For the model, TaSrSb gets an ML-estimated Debye temperature of 203 kelvin.
For the model, AlCrCoNi gets an ML-estimated Debye temperature of 530 kelvin.
For the model, Ni2As gets an ML-estimated Debye temperature of 421 kelvin.
For the model, Mn3Ge2Te6 gets an ML-estimated Debye temperature of 137 kelvin.